Neural-network predictions (not calculations).

With ML-r²SCAN, we obtain for Rh3Pt5In5Cr2Sr5 (space group P-6m2, hexagonal) a predicted band gap E_g of 0.00 eV.

With ML-r2SCAN+rVV10, we obtain for UIr2Tl2Se6 (space group C2/m, monoclinic) a formation energy per atom of -0.68 eV atom⁻¹.

Calculations on a SrMoO6Se(011) slab (space group P21/c, monoclinic) (from the bulk band edges) with ML-HSE yield an IP of 7.77 eV.

Calculations on Al4MgAs4Se (space group P21, monoclinic) with ML-r²SCAN yield a formation energy per atom of -0.74 eV atom⁻¹.

With ML-r2SCAN+rVV10 with HSE06 band edges, we obtain for Li (110) on an olivine-type BeAl2O4 (101) substrate a Schottky barrier to the conduction band of 3.23 eV.

With ML-HSE, we obtain for Nb3KY12O28 (space group P2, monoclinic) a predicted band gap E_g of 2.77 eV.

Calculations on PaN2 (space group P4/nmm, tetragonal) with ML-r2SCAN+rVV10 yield a K_0 of 243 GPa.

Calculations on the interface of In0.5Al0.125Ga0.375As with GaAsP (P fraction 0.1875) (substrate: InP(001)) with ML-HSE06 + spin-orbit coupling (remark: this method failed a lab check) yield a valence-band edge of In0.5Al0.125Ga0.375As above that of GaAs0.8125P0.1875 of -0.21 eV.

With ML-r²SCAN, we obtain for amorphous Si52Zn24Sr24 oxide (remark: a learned potential made the glass) a static relative permittivity of 8.2.

With ML-GGA-PBEsol, we obtain for CoNi2As6Ir2Pt (space group R-3m) a formation energy per atom of -0.31 eV atom⁻¹.

With ML-r2SCAN+rVV10 with HSE06 band edges, we obtain for Fm-3m Pt(100) on R-3m BaTiF6(11-20) (remark: this method failed a lab check) a Schottky barrier to the conduction band of 1.25 eV.

Calculations on V2CrCN2 (space group P3m1, trigonal) with ML-r²SCAN yield a K_0 of 320 GPa.

With ML-r²SCAN, we obtain for a Ni8MnY3(101) slab (space group C2/c, monoclinic) a ΔE_O* (r2SCAN) of -2.14 eV.

With ML-r²SCAN, we obtain for neutral V_Ga in Y2Hf2GaB2Pd2 (space group Pmc21, orthorhombic) (Ga-rich growth conditions) a formation enthalpy of 2.52 eV.

With an ML model of a learned potential, we obtain for a-(SrO)0.513(SiO2)0.417(Sc2O3)0.07 a density (d) of 3.69 g/cc.

Calculations on the interface of NaSbO3 with BiAl0.75Ga0.25O3 (substrate: SrTiO3(001)) with an ML model of a dielectric-dependent hybrid + spin-orbit coupling (remark: this method failed a lab check) yield a conduction-band edge of BiAl0.75Ga0.25O3 above that of NaSbO3 of 1.00 eV.

With ML-r²SCAN, we obtain for a solid solution of tellurium in copper at a temperature of 900 K a grain boundary segregation free energy of -0.91 eV.

Calculations on a-(TiO2)0.749(La2O3)0.129(Al2O3)0.041(ZrO2)0.082 with ML-r2SCAN+rVV10 (remark: a learned potential made the glass) yield a mass per unit volume of 4.66 g/cc.

Calculations on a neutral Si vacancy in ScRh4Si2 (space group Pnma) (Si-rich) with ML-r²SCAN yield a formation enthalpy of 3.73 eV.

Calculations on ML ZrSe3/Re (0001) with ML-r2SCAN+rVV10 yield a work of separation without relaxation of 2.30 J/m^2.

Calculations on a Zn6Th3Ge(20-21) slab (space group P3m1, trigonal) with an ML model of the study of adsorption in HSE06+D4 (starting from r2SCAN's structures) yield an E_ads of CO (HSE06+D4) of -2.11 eV.

With ML-r2SCAN+rVV10 with HSE06 band edges, we obtain for orthorhombic LiB3O5 (100) covered by tetragonal Ni3P (110) (remark: this method failed a lab check) a Schottky barrier to the conduction band of 3.60 eV.

Calculations on Sc2Sr2S5 (space group P1, triclinic) with ML-HSE yield a predicted band gap E_g of 2.55 eV.

Calculations on amorphous W64Al36 oxide with ML-r2SCAN with HSE06's shift (remark: a learned potential made the glass; this method failed a lab check) yield a predicted Tauc bandgap E_g of 4.26 eV.